Machine-learning estimates, not calculations

HfO2 [Pca21], carbon migration by the interstitial mechanism, polar orthorhombic, charge 0
functional: ML-HSE06
diffusion barrier: 1.48 eV

zinc-blende GaAs, Ga at a site normally held by As paired with the Ti-on-Ga substitution at nearest-neighbour distance
functional: ML-estimated HSE06
binding energy (positive if they attract) (Ga_As(-1) + Ti_Ga(0) → Ga_As–Ti_Ga(-1)): 1.03 eV

zinc-blende ZnS [F-43m], Cl on the S site paired with Cu at a Zn site
functional: estimated HSE06
remark: shallow levels aren't counted
+1/0 thermodynamic level below the CBM: 3.01 eV

quartz (SiO2) [P3221], nearest-neighbor pair of a N_i interstitial and Al replacing a Si atom
functional: estimated HSE06
binding energy of the +1 complex: 2.28 eV

GeO2 [P3121], H_i with charge -1, α-quartz
functional: ML-predicted r2SCAN
migration barrier: 0.63 eV

bixbyite Y2O3, C on O's site next to Ca on Y's site
functional: ML-estimated HSE06
complex binding energy, C_O(0) + Ca_Y(-1) → C_O–Ca_Y(-1): 0.22 eV

4H-SiC, As on Si's site next to Sn on Si's site
functional: surrogate HSE06
binding energy evaluated at mid-gap: -0.03 eV

ZrO2 [P42/nmc], mobile interstitial K in the +1 charge state, tetragonal
functional: ML-predicted r2SCAN
energy barrier for diffusion (excluding formation): 1.66 eV

wurtzite AlN, Zr-on-Al substitution and Sr substituting for Al side by side
functional: ML-HSE06
binding energy (attraction positive) for Sr_Al(+1) + Zr_Al(+1) → Sr_Al–Zr_Al(+2): -0.08 eV

bixbyite In2O3, Re_In-W_In pair
functional: ML-predicted HSE06
remark: shallow levels aren't counted
(+4/+3) level measured from the valence band maximum: 1.84 eV

beta-Ga2O3, empty Ga lattice site and Cd substituting for Ga on neighbouring sites
functional: ML-estimated HSE06
pair binding energy (Cd_Ga(-1) + v_Ga(-2) → Cd_Ga–v_Ga(-3)): -0.37 eV

α-Al2O3, Fe_i interstitial paired with a H_i interstitial
functional: surrogate HSE06
remark: shallow levels aren't counted
+2/+1 level relative to the VBM: 3.74 eV